* orthorhombic cadmium selenate (CdSeO4) (#63): ML-DFT (r2SCAN) average electron effective mass 0.38 m₀
* a-Ba0.6Zr0.4O1.4/GaN gate stack: ML-r²SCAN with hybrid band edges (remark: a learned potential made the glass; this method failed a lab check) conduction band offset (insulator minus the semiconductor) 1.57 eV
* Cu(111) on a SrSnO3(001) substrate: ML-r²SCAN+rVV10 (remark: this method failed a lab check) interfacial work of separation 1.48 J m-2
* Cmcm HfTe5(010) on P31c Si3N4(10-10): ML-r²SCAN+rVV10 (remark: this method failed a lab check) interfacial work of separation 0.59 J m-2
* Mo2C on CdZnTe2(001): ML-r²SCAN with HSE06 band edges (remark: this method failed a lab check) Schottky barrier height for electrons 0.77 eV
* MgCO3·3H2O nesquehonite, (100) surface: ML-DFT (r2SCAN) specific surface energy 0.34 J m-2
* tetragonal Sr3AlO4F (#140): ML-DFT (r2SCAN) effective mass of a hole (m*h) 2.07 m₀
* TaMo4Bi3 (I4/mcm), (411) surface: ML-DFT (r2SCAN) work function φ 4.12 eV
* CsBrCl4 (C2/c), (111) surface, from the bulk band edges: ML-hybrid DFT (HSE06) ionization potential 7.26 eV
* WMoSi (Pnma), (100) surface: ML-DFT (r2SCAN) work function φ 4.45 eV
* monoclinic C13H18BrNO2 (#4): ML-r²SCAN+rVV10 effective mass of a hole (m*h) 10.5 m₀
* monoclinic BiZr2Po4 (#10), (001) surface: ML-DFT (r2SCAN) H adsorption energy (r2SCAN) 0.23 eV
* Fd-3m Lu2Sn2O7(110)/Fd-3m MgAl2O4(110) heterostructure: ML-r²SCAN+rVV10 with HSE06 band edges valence band offset Ev(film) − Ev(substrate) 0.21 eV
* amorphous Al33Te55Se12: ML-hybrid DFT (HSE06) (remark: a learned potential made the glass) predicted band gap Eg excluding band-tail states 1.94 eV
* PbTiO3/SrZrO3 on AgTaO3(001): an ML model of a dielectric-dependent hybrid with spin–orbit coupling (remark: this method failed a lab check) conduction band offset Ec(second layer) − Ec(first layer) 1.99 eV
* Li2Ir(ClO3)6 (R-3): ML-hybrid DFT (HSE06) predicted energy gap 1.93 eV
* Ti11VO24 (Pmm2): ML-r²SCAN+U bulk modulus B 205 GPa
* La0.45Si0.37Sr0.18O1.59 glass: ML-hybrid DFT (HSE06) (remark: a learned potential made the glass) predicted energy gap including band tails 5.39 eV
* Mn7Cr16Fe7TeIr (I4/mmm): ML-DFT (r2SCAN) plasma frequency 2.10 eV
* tetragonal Ga5Co2Cu3As5O25 (#129): ML-r²SCAN+rVV10 E_form -1.48 eV/atom
* monoclinic TlCuBi4Sb2Se10 (#11): ML-hybrid DFT (HSE06) predicted energy gap 0.91 eV
* Hf2Ta6VRh (P31m): ML-DFT (r2SCAN) bulk modulus B 180 GPa
* monoclinic Be3GeC (#14), (11-2) surface: an ML model of the study of adsorption in HSE06 (starting from r²SCAN+rVV10's structures) E_ads(H) from HSE06 -0.53 eV
* Nb0.53Zr0.47O2.27 glass: ML-r²SCAN+rVV10 (remark: a learned potential made the glass) Young's modulus (Y) 100 GPa